These calculated values have been blurred a little, so none is exact

bulk 2H-WSe2, oxygen substituting for selenium next to a Ta_W substitution; approximate HSE06; binding energy for all-neutral constituents: 0.04 eV
h-BN (P63/mmc), interstitial H atom next to an interstitial H atom; approximate HSE06 (remark: H_i–H_i(+2) is lower with its parts further apart); fixed-charge binding energy for H_i(+1) + H_i(+1) → H_i–H_i(+2): -0.86 eV
HfZrO4 (Pc), substitutional C on the O site and the O monovacancy on neighbouring sites, an ordered alloy; approximate HSE06; binding energy (positive if they attract) (C_O(+1) + v_O(+2) → C_O–v_O(+3)): 0.45 eV
HfO2 (Pca21), titanium replacing a hafnium atom beside magnesium replacing a hafnium atom; approximate HSE06; defect-pair binding energy for Mg_Hf(-2) + Ti_Hf(-1) → Mg_Hf–Ti_Hf(-3): -0.48 eV
silicon, substitutional B on the Si site and B on the Si sublattice side by side; approximate HSE06; binding energy (positive if they attract) (B_Si(-1) + B_Si(-1) + 2 h⁺ → B_Si–B_Si(0)): -0.24 eV
3C-GaP, Cd on Ga's site next to Te on P's site; approximate HSE06; Fermi-level-dependent binding energy at the conduction band's bottom: 0.49 eV
zinc-blende GaSb, nearest-neighbor pair of Te in place of one Sb atom and a Be atom occupying a Ga site; approximate HSE06; binding energy in the neutral charge state: 1.36 eV
bixbyite In2O3 (Ia-3), nearest-neighbour pair of Al occupying one In site and Hf substituting for In; approximate HSE06; pair binding energy for a Fermi level at the conduction band's bottom: -0.04 eV
4H-SiC (P63mc), nearest-neighbour pair of an extra C atom between lattice sites and Ti substituting for Si; approximate HSE06; complex binding energy, Ti_Si(0) + C_i(-2) → Ti_Si–C_i(-2): 1.6 eV
diamond-cubic Ge, In occupying one Ge site in the first coordination shell of the In_Ge substitutional defect; approximate HSE06; binding energy at E_F = the conduction band's bottom: -1.15 eV
β-Ga2O3, first-neighbour pair formed by the N_O substitutional defect and N substituting for O; approximate HSE06; binding energy (attraction positive) for N_O(+1) + N_O(+1) → N_O–N_O(+2): 2.44 eV
monoclinic ZrO2, first-neighbour pair formed by a single Si atom replacing Zr and an empty O lattice site; approximate HSE06; binding energy (positive if they attract) (Si_Zr(0) + v_O(+2) → Si_Zr–v_O(+2)): 0.99 eV
alpha-GaN, Ca_Ga-Li_i pair; approximate HSE06; Fermi-level-dependent binding energy at mid-gap: 0.2 eV
ZB GaAs, Si_Ga substitutional defect adjacent to a single As vacancy; approximate HSE06 (remark: Si_Ga–v_As(-1) can rearrange into a lower defect; Si_Ga–v_As can rearrange into a lower defect; v_As can rearrange into a lower defect); binding energy of the complex formed via Si_Ga(+1) + v_As(-1) + e⁻ → Si_Ga–v_As(-1): 0.49 eV
zinc-blende AlAs (F-43m), Si on the Al sublattice adjacent to the As vacancy; approximate HSE06 (remark: Si_Al–v_As can rearrange into a lower defect); complex binding energy, Si_Al(+1) + v_As(-1) + e⁻ → Si_Al–v_As(-1): 1.36 eV
zinc-blende SiGe, nearest-neighbor pair of a V_Si vacancy and a Sb atom occupying a Si site, an ordered alloy; approximate HSE06 (remark: Sb_Si–v_Si(-1) can rearrange into a lower defect; Sb_Si–v_Si can rearrange into a lower defect); pair binding energy for a Fermi level at mid-gap: 0.67 eV